Compound; Method; Remark; Result
CaSnO3–Ba0.5Ca0.5Sn0.25Ge0.75O3 heterointerface (substrate: SrTiO3(001)); an ML model of a dielectric-dependent hybrid + spin-orbit coupling; this method failed a lab check; CBM of Ba0.5Ca0.5Sn0.25Ge0.75O3 relative to CaSnO3 -1.97 eV
BaTiO3/Sr0.5Pb0.5ZrO3 on K0.5Ag0.5TaO3(001); an ML model of a dielectric-dependent hybrid + spin-orbit coupling; this method failed a lab check; CBM of Sr0.5Pb0.5ZrO3 relative to BaTiO3 1.62 eV
LaScO3–Sr0.5Pb0.5SnO3 heterointerface (substrate: K0.5Na0.5NbO3(001)); an ML model of a dielectric-dependent hybrid + spin-orbit coupling; this method failed a lab check; CBM of Sr0.5Pb0.5SnO3 relative to LaScO3 -2.41 eV
β-Al2O3–β-(Al0.375Ga0.625)2O3 heterointerface (substrate: β-Al0.75Ga1.25O3(001)); an ML model of a dielectric-dependent hybrid + spin-orbit coupling; this method failed a lab check; CBM of β-Al0.75Ga1.25O3 relative to β-Al2O3 -1.20 eV
LaAl0.5In0.5O3–PbHfO3 heterointerface (substrate: SrTi0.5Ge0.5O3(001)); an ML model of a dielectric-dependent hybrid + spin-orbit coupling; this method failed a lab check; CBM of PbHfO3 relative to LaAl0.5In0.5O3 -2.32 eV
β-Ga2O3/β-Al1.5In0.5O3 on β-In0.5Ga1.5O3(001); an ML model of a dielectric-dependent hybrid + spin-orbit coupling; this method failed a lab check; CBM of β-Al1.5In0.5O3 relative to β-Ga2O3 0.88 eV
KTa0.25Nb0.75O3–Ba0.5Sr0.5ZrO3 heterointerface (substrate: AgTaO3(001)); an ML model of a dielectric-dependent hybrid + spin-orbit coupling; this method failed a lab check; CBM of Ba0.5Sr0.5ZrO3 relative to KTa0.25Nb0.75O3 2.22 eV
β-(In0.125Ga0.875)2O3–β-AlGaO3 heterointerface (substrate: β-AlGaO3(−201)); an ML model of a dielectric-dependent hybrid + spin-orbit coupling; this method failed a lab check; CBM of β-AlGaO3 relative to β-In0.25Ga1.75O3 1.00 eV